Estimated by a model fitted to DFT

Q: What does surrogate r²SCAN+rVV10 give for a hexagonal Sr₃GaN₃(0001)/cubic BaF₂(111) stack?
A: The interfacial work of separation is 0.86 J/m².

Q: What does surrogate r²SCAN+rVV10 give for a monoclinic Pt₆Si₅(001)/hexagonal CaAgP(0001) stack (remark: this method failed a lab check: work of separation)?
A: The interfacial work of separation is 1.63 J/m².

Task: estimate the surrogate r²SCAN+rVV10 result for Pm-3m TlCl(110) on F-43m CuI(110).
Answer: interfacial work of separation 0.29 J/m²

Task: estimate the surrogate r²SCAN+rVV10 result for a Sr(001)/LaOCl(001) stack (remark: this method failed a lab check: a work of adhesion's change between two substrates).
Answer: interfacial work of separation 0.36 J/m²

Task: estimate the surrogate r²SCAN+rVV10 result for a tetragonal Ni₂B(211)/orthorhombic V₆Si₅(010) stack.
Answer: interfacial work of separation 4.24 J/m²

Q: What does surrogate r²SCAN+rVV10 give for a cubic Y₂O₃(110)/antiperovskite Sr₃BiN(110) stack?
A: The interfacial work of separation is 1.04 J/m².

Q: What does surrogate r²SCAN+rVV10 give for an α-Pt₂Si(101)/C15 HfMo₂(111) stack?
A: The interfacial work of separation is 4.16 J/m².

Q: What does surrogate r²SCAN+rVV10 give for R-3m As(0001) on R-3m RbLuO2(0001) (remark: this method failed a lab check: work of separation)?
A: The interfacial work of separation is 0.34 J/m².